# Approximate values from a learned model for real and hypothetical materials

ML-r²SCAN+rVV10 with HSE06 band edges run on Fm-3m SrSe(100) on C2/c BiVO4(010) finished: valence band offset (SrSe relative to BiVO₄) = 2.0 eV
ML-r²SCAN+rVV10 with HSE06 band edges run on film of CaI₂(0001) on GdVO₄(100) (remark: 4f levels left out) finished: valence band offset (CaI₂ relative to GdVO₄) = 1.6 eV
ML-r²SCAN+rVV10 with HSE06 band edges run on film of K₂O(111) on MgSc₂S₄(110) finished: valence band offset (K₂O relative to MgSc₂S₄) = 1.7 eV
ML-r²SCAN+rVV10 with HSE06 band edges run on R3m GeTe(11-20) on F-43m VFeSb(110) finished: valence band offset (GeTe relative to VFeSb) = 0.5 eV
ML-r²SCAN+rVV10 with HSE06 band edges run on film of WS₂(0001) on ZnAl₂S₄(110) finished: valence band offset (WS₂ relative to ZnAl₂S₄) = 1.8 eV
ML-r²SCAN+rVV10 with HSE06 band edges run on Fm-3m SrS(100) on I41/amd CaCrO4(100) finished: valence band offset (SrS relative to CaCrO₄) = 2.8 eV
ML-r²SCAN+rVV10 with HSE06 band edges run on film of CdSiAs₂(110) on tetragonal BaTiO₃(110), lattice match 3 finished: valence band offset (CdSiAs₂ relative to BaTiO₃) = 3.2 eV
ML-r²SCAN+rVV10 with HSE06 band edges run on film of cubic LaAlO₃(110) on HgCdO₂(111̄) finished: valence band offset (LaAlO₃ relative to HgCdO₂) = -0.3 eV
ML-r²SCAN+rVV10 with HSE06 band edges run on R-3m Sr2NBr(10-14) on P3121 BeF2(10-10) finished: valence band offset (Sr₂NBr relative to BeF₂) = 6.2 eV
ML-r²SCAN+rVV10 with HSE06 band edges run on Cmcm CaSO4(010) on P42/mnm TiO2(100) finished: valence band offset (CaSO₄ relative to TiO₂) = -0.6 eV
ML-r²SCAN+rVV10 with HSE06 band edges run on Pm-3m PbTiO3(110) on P41212 SiO2(100) finished: valence band offset (PbTiO₃ relative to SiO₂) = 2.0 eV
ML-r²SCAN+rVV10 with HSE06 band edges run on film of MgO(100) on HgF₂(110) finished: valence band offset (MgO relative to HgF₂) = 1.3 eV
ML-r²SCAN+rVV10 with HSE06 band edges run on film of Ge₄As₂Te₇(0001) on CuAlTe₂(001), lattice match 2 finished: valence band offset (Ge₄As₂Te₇ relative to CuAlTe₂) = 1.1 eV
ML-r²SCAN+rVV10 with HSE06 band edges run on film of Gd₂Ti₂O₇(100) on CaZnF₄(001) (remark: 4f levels left out) finished: valence band offset (Gd₂Ti₂O₇ relative to CaZnF₄) = 2.1 eV
ML-r²SCAN+rVV10 with HSE06 band edges run on film of ZnTe(111)B on WS₂(0001) finished: valence band offset (ZnTe relative to WS₂) = 0.8 eV
ML-r²SCAN+rVV10 with HSE06 band edges run on film of SrCl₂(110) on tetragonal GeO₂(100) finished: valence band offset (SrCl₂ relative to GeO₂) = 1.4 eV
ML-r²SCAN+rVV10 with HSE06 band edges run on Pnma YAlO3(001) on Fd-3m C(111) finished: valence band offset (YAlO₃ relative to C) = -2.3 eV
ML-r²SCAN+rVV10 with HSE06 band edges run on P42/mcm AgTaF6(001) on Pnma LaAsTe(001) finished: valence band offset (AgTaF₆ relative to LaAsTe) = -4.2 eV
ML-r²SCAN+rVV10 with HSE06 band edges run on film of Mg₂Ge(110) on AlAs(110) finished: valence band offset (Mg₂Ge relative to AlAs) = 1.0 eV
ML-r²SCAN+rVV10 with HSE06 band edges run on film of RuSi(110) on La₂Si₂O₇(001) finished: valence band offset (RuSi relative to La₂Si₂O₇) = 3.5 eV
ML-r²SCAN+rVV10 with HSE06 band edges run on film of cubic LaAlO₃(110) on KZnF₃(100) finished: valence band offset (LaAlO₃ relative to KZnF₃) = 2.0 eV
ML-r²SCAN+rVV10 with HSE06 band edges run on Pnnm RuSb2(010) on P3221 SiO2(10-10) finished: valence band offset (RuSb₂ relative to SiO₂) = 3.6 eV
ML-r²SCAN+rVV10 with HSE06 band edges run on Amm2 BaTiO3(100) on P4/nmm CaHI(001) finished: valence band offset (BaTiO₃ relative to CaHI) = 0.0 eV
ML-r²SCAN+rVV10 with HSE06 band edges run on film of AgGaS₂(110) on RbO(011), lattice match 2 finished: valence band offset (AgGaS₂ relative to RbO) = -1.4 eV
ML-r²SCAN+rVV10 with HSE06 band edges run on film of Rb₂PtS₂(001) on InGaSb₂(100) [zincblende (110)] finished: valence band offset (Rb₂PtS₂ relative to InGaSb₂) = -0.1 eV
ML-r²SCAN+rVV10 with HSE06 band edges run on F-43m CdS(110) on F-43m BP(110) finished: valence band offset (CdS relative to BP) = -1.3 eV
ML-r²SCAN+rVV10 with HSE06 band edges run on film of PtO₂(100) on GaSb(110) finished: valence band offset (PtO₂ relative to GaSb) = -1.0 eV
ML-r²SCAN+rVV10 with HSE06 band edges run on F-43m InP(100) on R-3m MgCN2(01-12) finished: valence band offset (InP relative to MgCN₂) = 1.9 eV
ML-r²SCAN+rVV10 with HSE06 band edges run on film of NaCl(110) on CuBSe₂(101) finished: valence band offset (NaCl relative to CuBSe₂) = -3.7 eV
ML-r²SCAN+rVV10 with HSE06 band edges run on Fm-3m KCl(100) on Fm-3m NaBr(110) finished: valence band offset (KCl relative to NaBr) = -0.9 eV
ML-r²SCAN+rVV10 with HSE06 band edges run on P-3m1 MgCl2(0001) on I-42d CuGaS2(110) finished: valence band offset (MgCl₂ relative to CuGaS₂) = -3.0 eV
ML-r²SCAN+rVV10 with HSE06 band edges run on film of CaTa₄O₁₁(101̄2) on K₂HgO₂(110) finished: valence band offset (CaTa₄O₁₁ relative to K₂HgO₂) = -0.4 eV